1. interface between NiAl (110) and HfSi2 (101): ML-r²SCAN+rVV10 (remark: this method failed a lab check) work of separation W_sep 2.72 J m-2
2. interface between Cu (111) and BaF2 (111): ML-r²SCAN+rVV10 (remark: this method failed a lab check) work of separation W_sep 0.47 J m-2
3. interface between Sr (001) and Mo2N (101): ML-r²SCAN+rVV10 (remark: this method failed a lab check) work of separation W_sep 1.87 J m-2
4. interface between Ca (111) and MgB2 (10−11): ML-r²SCAN+rVV10 (remark: this method failed a lab check) work of separation W_sep 1.81 J m-2
5. interface between Al (111) and Ni2Si (101): ML-r²SCAN+rVV10 (remark: this method failed a lab check) work of separation W_sep 3.14 J m-2
6. interface between Sn (100) and B-terminated MgB2 (10−14): ML-r²SCAN+rVV10 (remark: this method failed a lab check) work of separation W_sep 1.30 J m-2
7. interface between Mo (110) and VSi-terminated V3Si (001): ML-r²SCAN+rVV10 (remark: this method failed a lab check) work of separation W_sep 4.93 J m-2
8. interface between Sc (0001) and WB (110): ML-r²SCAN+rVV10 (remark: this method failed a lab check) work of separation W_sep 4.09 J m-2
9. interface between Sb (0001) and MoO3 (100): ML-r²SCAN+rVV10 (remark: this method failed a lab check) work of separation W_sep 0.36 J m-2
10. interface between Cr (110) and BaO-terminated BaZrO3 (001): ML-r²SCAN+rVV10 (remark: this method failed a lab check) work of separation W_sep 0.98 J m-2
11. Cu(001) on SrF2(111) (fluorite structure): ML-r²SCAN+rVV10 (remark: this method failed a lab check) work of separation W_sep 0.48 J m-2
12. interface between Pt (001) and Y2O3 (110): ML-r²SCAN+rVV10 (remark: this method failed a lab check) work of separation W_sep 1.76 J m-2